Properties predicted by machine learning for materials that may not exist.

We ran ML-r²SCAN on a neutral oxygen-site vacancy in LuZnAsO (space group R$\bar{3}$m) (O-rich) and found that its formation energy is 6.33 eV. We ran ML-r2SCAN+rVV10 on a neutral sulfur-site vacancy in Mn$_{8}$Ge$_{4}$Te$_{2}$Se$_{9}$S (space group P$\bar{1}$) (S-rich) and found that its formation energy is 3.14 eV. We ran ML-r²SCAN on a neutral Ge vacancy in TbCu2GePt3Rh (space group P-43m) (Ge-rich) and found that its formation energy is 2.02 eV. When a neutral O vacancy in MgNb2CoSb2O12 (space group Ibam) (O-rich) is calculated with ML-r2SCAN+rVV10, the formation energy is 3.49 eV. We ran ML-r2SCAN+rVV10 on a neutral Cu vacancy in Cu3VO3Se (space group R3m) (Cu-rich) and found that its formation energy is 0.08 eV. When a neutral zirconium-site vacancy in Zr$_{3}$Pd$_{7}$Si$_{4}$ (space group C2/m) (Zr-rich) is calculated with ML-r²SCAN, the formation energy is 3.36 eV. When a neutral gold-site vacancy in LaAuAl$_{2}$ (space group Cmcm) (Au-rich) is calculated with ML-r²SCAN, the formation energy is 2.68 eV. We ran ML-r2SCAN+U on a neutral Mn vacancy in Mn5Ge3O12 (space group I41/a) (Mn-rich) and found that its formation energy is 3.95 eV.